Machine-learning estimates, not calculations

ML-predicted r2SCAN+rVV10 gives P63/mmc Ru(0001) on Pnma LaFeO3(110) (remark: this method failed a lab check: work of separation) a work of separation of 1.5 J/m².

ML-predicted r2SCAN+rVV10 predicts that rhombohedral NaTlO2(10-14) with a perovskite KMgH3(110) overlayer has a work of separation of 0.8 J/m².